Surrogate-model predictions

We ran surrogate r2SCAN on the +3 state of vacancy-mediated Cl_O (V_O partner) in La2O3 in P-3m1 (hexagonal) and found that its activation energy for migration is 0.85 eV.
We ran ML-HSE06 on Ta in interstitial configuration carrying total charge +3 in Si2N2O (orthorhombic) and found that its migration barrier is 1.27 eV.
We ran surrogate r2SCAN on Ga_i with charge -1 in Si (diamond-cubic) and found that its kinetic barrier to long-range diffusion is 0.89 eV.
When Fe(i) [0] in ZrO2 (tetragonal) is calculated with estimated r2SCAN, the migration enthalpy is 1.38 eV.
We ran estimated r2SCAN on P migration by the interstitial mechanism in GaSb in F-43m (zinc-blende, charge +1) and found that its kinetic barrier to long-range diffusion is 0.57 eV.
When Zn migration by the interstitial mechanism in Al2O3 in R-3c (corundum, charge 0) is calculated with ML-r2SCAN, the activation energy for migration is 1.52 eV.
We ran surrogate r2SCAN on La_Co–V_Co pair in CoSi2 in Fm-3m (fluorite-type) and found that its diffusion barrier is 2.85 eV.
When ruthenium migration by the interstitial mechanism in In2O3 in Ia-3 (bixbyite, charge +3) is calculated with ML-predicted r2SCAN, the migration barrier is 1.84 eV.
When diffusing I interstitials in the -1 charge state in Y2O3 (bixbyite) is calculated with estimated HSE06, the diffusion barrier is 1.34 eV.
When the interstitial H atom [-1] in quartz-type GeO2 is calculated with surrogate HSE06, the migration barrier is 0.71 eV.
When I on interstitial sites carrying total charge -1 in BeO (wurtzite) is calculated with estimated HSE06, the migration enthalpy is 2.01 eV.
When the +1 state of Ga in interstitial configuration in bulk 2H-WS2 is calculated with estimated r2SCAN, the migration barrier is 1.32 eV.